Task: estimate the ML-r2SCAN result for CaSr2F6 (space group C2/m) (remark: without LO-TO splitting).
Answer: highest zone-center phonon 411 cm⁻¹

Task: estimate the ML-r2SCAN result for Ga2BAs3O12 (space group P63/m, hexagonal) (remark: without LO-TO splitting).
Answer: highest zone-center phonon 1227 cm⁻¹

Q: What does ML-r2SCAN give for CaSeO4 (space group C2/c) (remark: without LO-TO splitting)?
A: The highest zone-center phonon is 901 cm⁻¹.

Q: What does ML-r2SCAN give for Ni3Cu (space group P-6m2) (remark: without LO-TO splitting)?
A: The highest zone-center phonon is 292 cm⁻¹.

Q: What does ML-r2SCAN give for LiMgF3 (lithium magnesium fluoride) (space group Pnma, orthorhombic) (remark: without LO-TO splitting)?
A: The highest zone-center phonon is 562 cm⁻¹.

Q: What does ML-r²SCAN+rVV10 give for SnAs2Se3S3 (space group Pna21, orthorhombic) (remark: without LO-TO splitting)?
A: The highest zone-center phonon is 373 cm⁻¹.

Q: What does ML-r2SCAN give for LiCaNb2O6 (lithium calcium niobium oxide) (space group R3, rhombohedral) (remark: without LO-TO splitting)?
A: The highest zone-center phonon is 748 cm⁻¹.

Q: What does ML-r²SCANh give for Li3Nb3OS2F12 (space group Cmcm) (remark: without LO-TO splitting)?
A: The highest zone-center phonon is 926 cm⁻¹.

Task: estimate the ML-r2SCAN result for LaYAl2S6 (lanthanum yttrium aluminum sulfide) (space group Pmc21, orthorhombic) (remark: without LO-TO splitting).
Answer: highest zone-center phonon 462 cm⁻¹

Q: What does ML-r2SCAN give for MnTi4SnO12 (manganese titanium tin oxide) (space group Cmmm, orthorhombic) (remark: without LO-TO splitting)?
A: The highest zone-center phonon is 817 cm⁻¹.

Q: What does ML-r²SCAN+U give for AuVO3 (gold vanadium oxide) (space group R-3, rhombohedral) (remark: without LO-TO splitting)?
A: The highest zone-center phonon is 744 cm⁻¹.

Task: estimate the ML-r²SCANh result for SrCaMgTeO6 (space group Pc, monoclinic) (remark: without LO-TO splitting).
Answer: highest zone-center phonon 761 cm⁻¹